Machine-learning estimates, not calculations

Task: estimate the estimated r2SCAN+rVV10 result for the Mg(0001)–PbWO4(001) (scheelite structure) interface (remark: this method failed a lab check: a work of adhesion's change between two substrates).
Answer: ideal work of separation (W_sep) 0.77 J m-2

Q: What does estimated r2SCAN+rVV10 give for P-3m1 TiSe2(0001) on P63/mmc LiO(10-12) (remark: this method failed a lab check: work of separation)?
A: The separation work is 0.49 J m-2.